These calculated values have been blurred a little, so none is exact

monoclinic ZrO$_2$, vacancy-assisted diffusion of substitutional aluminum on zirconium sites, 5- charge state | approximate DFT (r2SCAN) (remark: The guest and the vacancy have formal charges of one sign, so they may repel, and be kept together only by the definition) | migration energy along [0 0 1]: 2.16 eV